C10H21NO7 (1 0 -2) surface (#4)
functional: ML-DFT (r2SCAN)
surface energy: 0.14 J m-2

Sr3BSbN2 (Pm-3m), (110) surface
functional: ML-r²SCAN+rVV10
surface energy: 0.94 J m-2

BaPd2Se2 (1 0 1) surface (#123)
functional: ML-DFT (r2SCAN)
surface energy: 0.52 J m-2

MgZn4Te5 (1 0 0) surface (#82)
functional: ML-DFT (r2SCAN)
surface energy: 0.39 J m-2